Estimates for ideal, clean interfaces

formula & functional & remark & work of separation per unit area [J/m^2] \\
\hline
Pm-3m Cu3Au(110) on Pnma Sb2S3(101) & ML-estimated r2SCAN+rVV10 & this method failed a lab check: work of separation & 1.4 \\
hexagonal YGa2(10-11)/monoclinic Ni3Sn4(20-1) stack & ML-estimated r2SCAN+rVV10 & - & 2.2 \\
Pm-3m TmTl(110) on P4/mmm PdHg(110) & ML-estimated r2SCAN+rVV10 & - & 2.2 \\
tetragonal Cr5B3(101)/rhombohedral RbHoSe2(10-14) stack & ML-estimated r2SCAN+rVV10 & this method failed a lab check: work of separation & 1.5 \\
P6/mmm LaGa2(10-11) on P4/mmm NbRu(111) & ML-estimated r2SCAN+rVV10 & - & 3.4 \\
C15 NdPt2(110)/hexagonal TaSi2(10-10) stack & ML-estimated r2SCAN+rVV10 & - & 3.8 \\
fcc Au(110)/orthorhombic Ru2Si(100) stack & ML-estimated r2SCAN+rVV10 & - & 3.3 \\
tetragonal SrGa4(101)/hexagonal MoS2(0001) stack & ML-estimated r2SCAN+rVV10 & this method failed a lab check: work of separation & 0.9 \\